Formula & Symmetry & Case & Theory & Remark & Result \\
\hline
trigonal strontium zirconium nitride SrZr2N3 & P-3m1, no. 164 & neutral nitrogen vacancy (VN), N-rich & ML-r2SCAN meta-GGA & - & defect formation enthalpy ΔH_f 3.6 eV \\
orthorhombic AlGe2N2 & Immm, no. 71 & (010) surface & ML-DFT (PBEsol) & - & vacuum work function 4.4 eV \\
monoclinic NaPbB5O9 & P21/c, no. 14 & selenium substituting for boron (SeB) & ML-r2SCAN with HSE06 band edges & further charges may be stable & (+1/0) thermodynamic transition level above the valence band edge 3.0 eV \\
NaInS2(10-14)/Zr2Se(100) interface & - & - & ML-r2SCAN+rVV10 & this method failed a lab check & separation work 1.5 J/m^2 \\
Si10H10Ir3N3O12S2 & Pc & - & ML-r2SCAN+rVV10 & - & effective mass of electrons 2.2 m_e \\
(Al,Sn)O_x-inserted amorphous SiO2/HfO2 at a cation dose of 3.6×10¹⁴ cm⁻² (50% Al, 50% Sn) & - & - & ML-r2SCAN meta-GGA & a learned potential made the glass; this method failed a lab check; the HfO2 is largely crystalline & Vth change 0.05 V \\
rhombohedral lithium rhenium bromide Li2ReBr6 & R-3, no. 148 & - & ML-r2SCAN+rVV10 & - & effective mass of holes 2.6 m_e \\
orthorhombic AgZnBeInSe4 & P222, no. 16 & - & ML-HSE06 hybrid DFT & - & estimated bandgap 1.9 eV \\
monoclinic Ag3Ga(PO4)2 & C2/m, no. 12 & neutral silver vacancy (VAg), Ag-rich & ML-r2SCAN meta-GGA & - & defect formation enthalpy ΔH_f 0.7 eV \\
4H-SiC(000-1)–lanthanum monoselenide interface & - & - & ML-r2SCAN with HSE06 band edges & this method failed a lab check & Φ_Bn 2.8 eV \\
orthorhombic InSb(P2O7)2 & Pna21, no. 33 & pair of In_Sb and Sb_In antisite defects, charge: 0 & ML-r2SCAN meta-GGA & - & formation energy of a close antisite pair 1.4 eV \\
orthorhombic La4SbSSe2 & Imma, no. 74 & - & ML-HSE06 hybrid DFT & - & estimated bandgap 0.0 eV \\
double-layer Ba2CoSe4 & - & - & ML-r2SCAN+rVV10 & this method failed a lab check & interfacial work of separation 0.34 J/m^2 \\
C12H9Cl3O2Sn & Pm & - & ML-r2SCAN+rVV10 & - & effective mass of holes 5 m_e \\
palladium(001)/rock salt-type zirconium carbide (110) stack & - & - & ML-r2SCAN+rVV10 & this method failed a lab check & ideal work of separation (W_sep) 4.4 J/m^2 \\
rhombohedral CuCr2Se3Br & R-3m, no. 166 & (11-20) surface & ML-r2SCAN+rVV10 & - & surface energy 0.8 J/m^2 \\
orthorhombic POBr3 & Pnma, no. 62 & V_O migration, ion charge: -2, path: the easiest & ML-r2SCAN on a learned potential's paths & - & E_mig 0.7 eV \\
orthorhombic rubidium platinum iridium oxide Rb2PtIrO6 & Ima2, no. 46 & - & ML-r2SCAN meta-GGA & - & effective mass of electrons 4 m_e \\
monoclinic strontium zinc molybdenum nitride SrZn2MoN4 & Pc, no. 7 & - & ML-r2SCAN meta-GGA & - & estimated bandgap 2.1 eV \\
tetragonal tin sulfide Sn2S & P43212, no. 96 & temperature: 300 & ML-r2SCAN meta-GGA & - & mean κ_lat at 300 K with no phonon–isotope scattering (r2SCAN phonon BTE) 1.4 W m⁻¹ K⁻¹ \\
orthorhombic Cs-Pd-Sn compound CsPdSn & Pnma, no. 62 & - & ML-r2SCAN+rVV10 & - & heat of formation -0.3 eV per atom \\
layered perovskite Ca3Ti2O7 & - & aluminum substituting for titanium (AlTi) & ML-r2SCAN with HSE06 band edges & further charges may be stable & (0/−1) thermodynamic transition level above the valence band edge 1.0 eV \\
Mg2CrNbO6 & Fm-3m & - & ML-r2SCAN+U & - & effective mass of electrons 0.8 m_e \\
tetragonal scandium zirconium selenide ScZrSe3 & I4/mmm, no. 139 & - & ML-r2SCAN+rVV10 & without LO-TO splitting & highest optical phonon frequency at Γ 273 cm-1 \\